Estimates, from a fitted model

# ML-estimated point of fusion [K]; ML-estimated volume per atom [Å³]; ML-estimated formation enthalpy per atom [eV atom⁻¹]
BiCl₂.₈Br₀.₂: 560 27.5 -0.98
PrGePd₃: 1400 17.91 -0.85
Sb₂Mn₃: 1200 19.58 -0.16
intermetallic Nd₂₆In₁₀Ti₃Rh₈: 1100 26.5 -0.59
CsHo2Ni3Ag3Te8: 1200 27.1 -0.68
ErCO₃: 1600 11.62 -2.78
Cs₃SmCl₅.₉F₀.₁: 1100 38.5 -2.47
Na0.5Cs0.5Cl: 860 30.5 -2.21
cesium neodymium fluoride Cs₃NdF₆ [Fm3̄m]: 1200 24.3 -3.49
calcium zirconium cadmium fluoride Ca₂Zr₂Cd₃F₁₈: 1100 12.96 -3.47
cesium holmium bromide Cs₂HoBr₅: 1000 38.6 -2.20
Hf0.2Ru0.8S1.97: 1600 16.47 -0.79
rubidium lanthanum aluminum iodide Rb₉La₃Al₂I₂₄: 780 44.9 -1.56
rubidium gallium chloride Rb₂GaCl₅: 670 30.1 -1.89
Si₅S(VS₄)₆: 990 21.7 -0.79
chalcopyrite ZnSiSb₂: 940 27.0 -0.06
magnesium germanide Mg₅Ge₃: 1300 21.4 -0.32
sodium arsenide NaAs: 860 24.3 -0.40
chromium copper oxide Cr₄CuO₁₀: 1200 11.88 -1.74
intermetallic Pr₂₆Ru₈Ga₉: 1000 26.6 -0.47
potassium copper oxide K₂CuO₂: 1100 18.23 -1.29
magnesium phosphide Mg₂P [P6₃/mmc]: 1500 20.2 -0.59
CuInAs₂Se₆ [P3̄1c]: 780 24.2 -0.26
calcium strontium fluoride Ca₀.₉Sr₀.₁F₂: 1500 13.76 -4.24